Calculated results with some random noise added

## β-Ga2O3, Zr occupying one Ga site paired with Sn at a site normally held by Ga at nearest-neighbour distance
approximate HSE06 results
charge-neutral pair binding energy: -0.38 eV

## wurtzite AlN, O on N's site next to Y on Al's site
approximate HSE06 results
E_B (neutral): 0.59 eV

## rutile TiO2 in P42/mnm, Nb_Ti substitutional defect next to the V_O defect
approximate HSE06 results
remark: sensitive to the host's soft mode; Nb_Ti–v_O(+3) may not be converged
stabilization energy of the pair in Nb_Ti(+1) + v_O(+2) → Nb_Ti–v_O(+3): -0.43 eV

## Si-I, As in place of one Si atom paired with Ge at a Si site
approximate HSE06 results
neutral complex dissociation energy: -0.42 eV

## monoclinic HfO2 in P21/c, S on O's site next to Sr on Hf's site
approximate HSE06 results
complex binding energy with E_F at mid-gap: 0.35 eV

## wurtzite GaN, one In atom in place of a host Ga atom next to one N atom in an interstitial position
approximate HSE06 results
remark: In_Ga–N_i(-1) is lower with its parts further apart
fixed-charge binding energy (q = -1): -0.4 eV

## hexagonal BN, one Si atom in place of a host B atom next to C substituting for N
approximate HSE06 results
binding energy (positive if they attract) (C_N(0) + Si_B(+1) → C_N–Si_B(+1)): 0.29 eV

## baddeleyite (ZrO2), Ta on the Zr sublattice as a nearest neighbour of La substituting for Zr
approximate HSE06 results
binding energy for La_Zr(-1) + Ta_Zr(+1) → La_Zr–Ta_Zr(0): 0.4 eV

## β-Si3N4, complex of carbon substituting for silicon and hafnium in place of one silicon atom
approximate HSE06 results
binding energy, neutral complex from neutral partners: 0.7 eV

## alpha-quartz SiO2 in P3221, As on Si's site next to N on O's site
approximate HSE06 results
remark: the host may rearrange around As_Si–N_O(-2)
energy lowering upon pairing, As_Si(-1) + N_O(-1) → As_Si–N_O(-2): -0.46 eV

## zinc-blende SiGe, first-neighbour pair formed by a single Si vacancy and the H_i defect, an ordered alloy
approximate HSE06 results
binding energy of the complex formed via v_Si(0) + H_i(-1) → v_Si–H_i(-1): 2.16 eV

## zircon-type ZrSiO4, single Y atom replacing Zr with the N_O substitutional defect as its nearest neighbour
approximate HSE06 results
remark: N_O–Y_Zr(+4) may not be converged; the host may rearrange around N_O–Y_Zr(+4); N_O(+5) can rearrange into a lower defect; N_O(+5) may not be converged; the host may rearrange around N_O(+5)
binding energy (positive if they attract) (N_O(+5) + Y_Zr(-1) → N_O–Y_Zr(+4)): 1.58 eV

## 4H-SiC, nearest-neighbor pair of a F_i interstitial and Ti on the Si site
approximate HSE06 results
reaction energy gain for Ti_Si(0) + F_i(+1) → Ti_Si–F_i(+1): 0.94 eV

## fluorite CaF2, Na on Ca's site next to O on F's site
approximate HSE06 results
remark: the host may rearrange around Na_Ca–O_F(0); the host may rearrange around O_F(+1)
energy released by the reaction Na_Ca(-1) + O_F(+1) → Na_Ca–O_F(0): 0.72 eV

## bixbyite In2O3, first-neighbour pair formed by a single N atom replacing O and F substituting for O
approximate HSE06 results
equilibrium binding energy at the conduction band's bottom: 0.28 eV

## rutile SnO2, Zn atom occupying a Sn site paired with a missing O atom
approximate HSE06 results
binding energy of the pair in charge state +2: 1.16 eV

## Hf0.5Zr0.5O2 in hafnia's polar orthorhombic form, with Hf and Zr in alternate (001) planes, La_Hf-Sc_Hf pair
approximate HSE06 results
remark: the host may rearrange around La_Hf–Sc_Hf(0)
binding energy of the neutral pair: 1.08 eV

## rock-salt MgO, first-neighbour pair formed by a single Ti atom replacing Mg and one F atom in place of a host O atom
approximate HSE06 results
fixed-charge binding energy for F_O(+1) + Ti_Mg(+2) → F_O–Ti_Mg(+3): -1.09 eV

## alpha-Al2O3 in R-3c, complex of C at an O site and a H interstitial
approximate HSE06 results
remark: the host may rearrange around C_O–H_i(-3)
charge-conserving binding energy for C_O(-2) + H_i(-1) → C_O–H_i(-3): -0.07 eV

## zinc-blende GaAs in F-43m, complex of Sn on the Ga site and a vacant Ga site
approximate HSE06 results
remark: Sn_Ga–v_Ga can rearrange into a lower defect; v_Ga can rearrange into a lower defect
binding energy of the neutral pair: 1.57 eV

## 2H-WSe2, first-neighbour pair formed by an empty Se lattice site and one Re atom in place of a host W atom
approximate HSE06 results
remark: the donor level of Re_W is probably too deep
binding energy (positive if they attract) (between neutral defects): 0.76 eV

## rhombohedral LaAlO3, nearest-neighbour pair of the N_O substitutional defect and the Ca_La substitutional defect
approximate HSE06 results
binding energy (positive if they attract) (Ca_La(0) + N_O(+4) → Ca_La–N_O(+4)): 2.07 eV

## zinc-blende ZnSe, N on Se's site next to N on Se's site
approximate HSE06 results
binding energy for all-neutral constituents: 0.11 eV

## tetragonal SrTiO3 in I4/mcm, Sc at a site normally held by Ti and a single Mg atom replacing Ti side by side
approximate HSE06 results
remark: sensitive to the host's soft mode; the perfect host can distort, which the reference lacks; Mg_Ti–Sc_Ti(0) has rearranged away from the named sites; the host may rearrange around Mg_Ti–Sc_Ti(0); the host may rearrange around Mg_Ti(0)
E_B (neutral): -0.29 eV